Surrogate-model predictions

P4/mmm BaNb4O6(001) on Pm-3m Ti3AlN(111) by ML-r2SCAN+rVV10 => separation work 2.43 J m⁻²